Surrogate-model predictions

ML-estimated r2SCAN+rVV10 gives the MgAu (111) [Pm-3m]/YPd3 (110) [Pm-3m] interface a work of separation of 3.09 J/m². ML-estimated r2SCAN+rVV10 predicts that the Ta6S (001) [C2/c]/VNi3 (101) [I4/mmm] interface has a work of separation of 5.19 J/m². ML-estimated r2SCAN+rVV10 predicts that the Bi2TeO6 (010) [Cmce]/Cu3VS4 (100) [P-43m] interface has a work of separation of 0.79 J/m². ML-estimated r2SCAN+rVV10 gives the Ti2AlN (0001) [P6_3/mmc]/YOF (01-12) [R-3m] interface (remark: this method failed a lab check: work of separation) a work of separation of 1.79 J/m². ML-estimated r2SCAN+rVV10 predicts that the LaYO3 (001) [Pnma]/LaLuO3 (001) [Pnma] interface has a work of separation of 2.77 J/m². ML-estimated r2SCAN+rVV10 gives the NiAs (10-11) [P6_3/mmc]/TaN (10-10) [P-62m] interface a work of separation of 3.43 J/m². ML-estimated r2SCAN+rVV10 predicts that the SrSn (111) [Cmcm]/CaS (100) [Fm-3m] interface (remark: this method failed a lab check: work of separation) has a work of separation of 0.58 J/m². ML-estimated r2SCAN+rVV10 gives Im-3m Ra(100) on Fm-3m PaAs(100) a work of separation of 0.83 J/m².